| compound | symmetry | theory | R_min at the reflectivity dip [%] |
|---|---|---|---|
| GaHfSe | P4/nmm | ML-r2SCAN | 32.5 |
| Sc16Zn7Ga32BiRh24 | P-3m1, #164 | ML-r2SCAN | 46.2 |
| Nb4V4ZnGa4Ni3 | F-43m, #216 | ML-r2SCAN | 52.5 |
| SrMgHfPt2 | I-4m2, #119 | ML-r2SCAN | 35.3 |